Estimated by a model fitted to DFT

Within ML-predicted HSE06, the chlorine interstitial complexed with substitutional sulfur in diamond-cubic Ge is found to have a binding energy of the complex for neutral defects (positive = bound) of 1.64 eV.